Please note that all values here are machine-learned estimates of the indicated method's results, not actual calculations or measurements. Some random noise has been added.

In surrogate HSE06, the defect-pair binding energy associated with the first-neighbour pair formed by Co on a host lattice site and a single La atom replacing Si in silicon (remark: all defects neutral) is about 1.9 eV.
According to surrogate r2SCAN, the minimum segregation energy (interface minus semiconductor interior, at the most favourable site) for an extra O atom between lattice sites at the interface of Si(111) with an overlayer of LaGe (remark: an idealized interface) equals -1.5 eV.
Surrogate r2SCAN puts the segregation energy (dopant energy at the best interface site minus that inside the semiconductor) for one Al atom in an interstitial position at the buried interface of Er-covered Si(111) (remark: an idealized interface) at about -3.2 eV.
Note that the surrogate r2SCAN segregation energy (best interface site versus semiconductor bulk, negative values favour pile-up) for a single Li interstitial sitting between the YB12 film and the Si(110) surface (remark: an idealized interface) is about -0.7 eV.
Estimated neutral-pair binding energy (positive when the pair is more stable than its separate neutral parts) for the nearest-neighbour configuration of Sb at a site normally held by Si and one H atom in an interstitial position in SiGe (F-43m) (surrogate HSE06): 0.67 eV.
Going by surrogate r2SCAN+rVV10, the film-substrate work of separation (including relaxation, with the impurity remaining on the surface where it is more stable) for Ir(111) in contact with baddeleyite-type HfO2(111) across an interface containing 4.1 N atoms per square nanometre (remark: this method failed a lab check: a work of adhesion's change between two substrates) should be about 1.1 J/m2.
Within the surrogate HSE06 approximation, the neutral binding energy (referenced to the two isolated neutral defects, positive if pairing is favoured) for a defect pair in SiGe with Pt occupying one Ge site next to the vanadium interstitial takes the value 1.9 eV.
For the interface segregation energy (referenced to the dopant inside the semiconductor, negative if the best interface site attracts it) of Be occupying one Ge site sitting between the amorphous SiO2 film and the Ge(001) surface (remark: an idealized interface; a learned potential made the glass), surrogate r2SCAN yields about -2.76 eV.
Evaluating the pairwise binding energy for the P-on-Mo substitution and a single Na adatom side by side in monolayer MoS2 (remark: all defects neutral) with surrogate HSE06 gives about 2.20 eV.
